Surrogate-model predictions

formula; space group; system; theory; result
m-HfO₂; -; substitutional Sc on the Hf site complexed with a N interstitial; surrogate DFT-HSE06; pairing energy (energy cost of separating the pair) for Sc(Hf)⁻¹ + Nᵢ⁻¹ -> (Sc(Hf)-Nᵢ)⁻² -0.09 eV
cubic Y₂O₃; Ia3̄, No. 206; substitutional Ca on the Y site complexed with substitutional Mn on the Y site; surrogate DFT-HSE06; pairing energy (energy cost of separating the pair) for Ca(Y)⁰ + Mn(Y)⁺¹ -> (Ca(Y)-Mn(Y))⁺¹ 0.75 eV
rhombohedral LaAlO₃; -; substitutional C on the Al site complexed with substitutional Hf on the Al site; ML-DFT-HSE06; pairing energy (energy cost of separating the pair) for C(Al)⁺¹ + Hf(Al)⁺¹ -> (C(Al)-Hf(Al))⁺² 0.21 eV
zinc-blende GaAs; F-43m; S on As's site next to interstitial N; estimated DFT-HSE06; pairing energy (energy cost of separating the pair) for S(As)⁺¹ + Nᵢ⁰ -> (S(As)-Nᵢ)⁺¹ 0.24 eV
β-Ga2O3; C2/m; Al on Ga's site next to Na on Ga's site; ML-estimated DFT-HSE06; pairing energy (energy cost of separating the pair) for Al(Ga)⁰ + Na(Ga)⁺¹ -> (Al(Ga)-Na(Ga))⁺¹ 0.15 eV
2H-WSe₂; -; substitutional Cd on the W site complexed with a K interstitial; ML-predicted DFT-HSE06; pairing energy (energy cost of separating the pair) for Cd(W)⁻² + Kᵢ⁺¹ -> (Cd(W)-Kᵢ)⁻¹ 0.92 eV
c-In₂O₃; -; substitutional Mg on the In site complexed with substitutional Y on the In site; ML-estimated DFT-HSE06; pairing energy (energy cost of separating the pair) for Fermi level at the host's own trapped hole's level 0.21 eV
tetragonal SrTiO₃; I4/mcm, No. 140; substitutional Be on the Ti site complexed with a F interstitial; ML-DFT-HSE06; pairing energy (energy cost of separating the pair) for Fermi level at the conduction band minimum 0.2 eV